Estimates, from a fitted model

# ML-estimated atomic volume [Å³]; ML-estimated polycrystalline bulk modulus [GPa]; ML-estimated highest phonon frequency ω_max [cm⁻¹]
CaHO2 = 11.70 39 3151
RbGeSbS4 = 27.5 18 424
NbS2Cl = 21.5 32 457
LaTeBrO3 = 19.06 47 674
Cs5TcH12SeClO6 = 17.05 17 2571
AgAlBr4 = 31.6 13 398
Ag3GeS4I7Br4 = 33.0 14 425
Cs4Mg2PdF12 [I41/amd] = 17.75 32 578